crystal & space group & case & theory & remark & result \\
\hline
Ta2Co deposited on gallium nitride (000-1) & - & - & ML-r2SCAN with HSE06 band edges & this method failed a lab check & electron injection barrier 0.8 eV \\
zirconium dodecaboride deposited on α-Ga2O3 (0001) & - & - & ML-r2SCAN with HSE06 band edges & this method failed a lab check & electron injection barrier 0.2 eV \\
monoclinic Ba5Sr5Ga3Si4 & No. 9 & - & ML-r²SCAN & - & bulk modulus 27 GPa \\
monoclinic YPtZn (31-2) surface & No. 12 & - & ML-r2SCAN+rVV10 & - & WF 3.7 eV \\
tetragonal Fe5B3 (101) surface & No. 140 & - & ML-r²SCAN & - & surface energy 2.7 J m-2 \\
GdSn2TaV8O28 & Pc & - & ML-r²SCAN & - & bulk modulus 33 GPa \\
Ba2CaCu2MoO8 & P4/mmm & - & ML-r2SCAN+U & - & estimated bandgap 0.7 eV \\
cubic sodium bromide (100)/cubic beryllium sulfide (100) heterojunction & - & - & ML-r2SCAN+rVV10 with HSE06 band edges & - & hole barrier from NaBr into BeS -1.6 eV \\
monoclinic BaLa2Nd6Dy4Ta2O24 & No. 14 & - & ML-r²SCAN & - & static dielectric constant 29 \\
orthorhombic Sc5ZrIn4 & No. 47 & single Zr ↔ In site swap, charge: 0 & ML-r²SCAN & - & formation energy of a close antisite pair 0.7 eV \\
Cu2Ge2Te3 & P1 & - & ML-r2SCAN+rVV10 & - & enthalpy of formation 0.0 eV atom⁻¹ \\
trigonal Rb3ScSb2O6 & No. 164 & - & ML-r²SCAN & - & effective hole mass 1.2 m_e \\
CS2 & I-42d & (110) surface & ML-r2SCAN+rVV10 & - & ionization potential (IP) 6.0 eV \\
orthorhombic Y4TiSi2O9F6 & No. 63 & at 300 K & ML-r²SCAN & - & isotope-pure lattice thermal conductivity (LTC) 4 W m⁻¹ K⁻¹ \\
cubic Co3P & No. 221 & Co vacancy diffusion, path: the easiest & ML-r2SCAN on a learned potential's paths & - & activation barrier for hopping 1.3 eV \\
melt-quenched amorphous Al-Sr-Ti-Hf-O (cation ratio Al:Sr:Ti:Hf = 62:22:14:2) & - & - & ML-r2SCAN+rVV10 & a learned potential made the glass & mass density 3.6 g/cm³ \\
melt-quenched amorphous S-Ge-Se-Sb (17 at.% Ge, 10 at.% Se and 7 at.% Sb, balance S) & - & - & ML-r2SCAN+rVV10 & a learned potential made the glass & formation energy E_f -0.1 eV atom⁻¹ \\
Y4In3Te2Au3Se10 & R-3m & - & ML-r2SCAN+rVV10 & without LO-TO splitting & highest optical phonon frequency at Γ 231 cm^-1 \\
trigonal YAl2N3 & No. 164 & point defect N_i & ML-HSE06 & further charges may be stable & (0/-1) acceptor level above the valence band 1.3 eV \\
tetragonal CdZnSi2P4 & No. 82 & point defect H_i & an ML model of the study of a defect (r2SCAN, against HSE06's band edges) & further charges may be stable & defect formation energy for a midgap Fermi level, minimized over the allowed atomic chemical potentials 1.6 eV \\
monoclinic Bi3AuO6 & No. 10 & - & ML-r²SCAN & - & static dielectric constant 45 \\
a-ZrO2 covered by crystalline W3YN4, with 2 O/nm² at the interface & - & - & ML-r²SCAN & a learned potential made the glass & work per unit area to separate the interface without relaxation 3.7 J m-2 \\
CuTcO4 & P-1 & (10-1) surface, from the bulk band edges & ML-r²SCAN & - & ionization potential (IP) 6.3 eV \\
monoclinic Na4Ga2S5 & No. 14 & - & ML-HSE06 & - & estimated bandgap 3.8 eV \\
gallium antimonide/In0.375Al0.625As0.8125Sb0.1875 on InAs(001) & - & - & ML-HSE06 + spin-orbit coupling & this method failed a lab check & hole barrier from GaSb into In0.375Al0.625As0.8125Sb0.1875 0.6 eV \\
HfFe7 & R-3m & (01-18) surface & ML-r2SCAN+rVV10 & - & surface energy 2.7 J m-2 \\
melt-quenched amorphous Si31.6Al3Te2.6O42.7N20.1 & - & - & ML-r2SCAN with HSE06's shift & a learned potential made the glass; this method failed a lab check & estimated Tauc band gap 4.5 eV \\
amorphous Nb0.7Ca0.3O2.05 on GaN & - & - & ML-r2SCAN with hybrid band edges & a learned potential made the glass; this method failed a lab check & electron barrier from GaN into Nb0.7Ca0.3O2.05 1.2 eV \\
melt-quenched amorphous Se-Nb (9 at.% Nb, balance Se) & - & - & ML-r2SCAN+rVV10 & a learned potential made the glass & mass density 4.3 g/cm³ \\
melt-quenched amorphous Ti-La-W-O (cation ratio Ti:La:W = 62:22:16) & - & - & ML-r2SCAN+rVV10 & a learned potential made the glass & mass density 5.2 g/cm³ \\
hexagonal In3Zn5 (10-11) surface & No. 176 & - & ML-r²SCAN & - & surface energy 0.5 J m-2 \\
monoclinic NH4CuPO4·H2O & No. 14 & - & an ML model of a calculation of effective masses (r2SCAN on HSE06's structure, without spin-orbit coupling) & - & average effective mass of holes 10 m_e \\